Crystal  Functional  Remark  Interface separation energy [J m-2]
Os(0001)/RuB₂(110)  ML-r²SCAN+rVV10  this method failed a lab check  4.8
Bi(0001)/Mo₂C(110)  ML-r²SCAN+rVV10  this method failed a lab check  2.0
Mo(110)/InTaO₄(1̄11)  ML-r²SCAN+rVV10  this method failed a lab check  2.2
Ag(001) on LaOBr(001) (matlockite structure)  ML-r²SCAN+rVV10  this method failed a lab check  0.4
Rh(111)/ScPO₄(100)  ML-r²SCAN+rVV10  this method failed a lab check  0.8
Cu(111) on NiGe(210) (MnP structure)  ML-r²SCAN+rVV10  this method failed a lab check  2.6
Os(0001)/V₂O₅(001)  ML-r²SCAN+rVV10  this method failed a lab check  1.1
Os(0001)/Ti-terminated Ti₂AlN(0001)  ML-r²SCAN+rVV10  this method failed a lab check  6.3
CuZn(110)/B-terminated W₂B(001)  ML-r²SCAN+rVV10  this method failed a lab check  3.1
TiAl(101)/ZnGa₂O₄(001)  ML-r²SCAN+rVV10  this method failed a lab check  1.9
Ti(0001)/WC-terminated W₂C(110)  ML-r²SCAN+rVV10  this method failed a lab check  5.6
Nb(110)/Y₂O₃(110)  ML-r²SCAN+rVV10  this method failed a lab check  1.6
Cu₃Au(111)/B-terminated MgB₂(101̄4)  ML-r²SCAN+rVV10  this method failed a lab check  2.4
CoAl(110)/NaTaO₃(120)  ML-r²SCAN+rVV10  this method failed a lab check  1.0
Co(0001)/KTaO₃(110)  ML-r²SCAN+rVV10  this method failed a lab check  1.1
W(110)/V-terminated VB₂(0001)  ML-r²SCAN+rVV10  this method failed a lab check  6.2
Hf(0001)/AlF₃(011̄2)  ML-r²SCAN+rVV10  this method failed a lab check  1.2
Cu(001)/Sn-terminated SrSnO₃(010)  ML-r²SCAN+rVV10  this method failed a lab check  1.7
Ni(111)/V-terminated VB₂(0001)  ML-r²SCAN+rVV10  this method failed a lab check  5.5
Mo(110) on Pt2Si(101) (ThH2 structure)  ML-r²SCAN+rVV10  this method failed a lab check  3.8
Mg(0001)/Ta₂Si(101)  ML-r²SCAN+rVV10  this method failed a lab check  2.4
Pb(111)/Ta₃N₅(110)  ML-r²SCAN+rVV10  this method failed a lab check  0.7
Rh(111)/NbC(110)  ML-r²SCAN+rVV10  this method failed a lab check  4.9
CuPd(110)/B-terminated ScB₂(0001)  ML-r²SCAN+rVV10  this method failed a lab check  4.4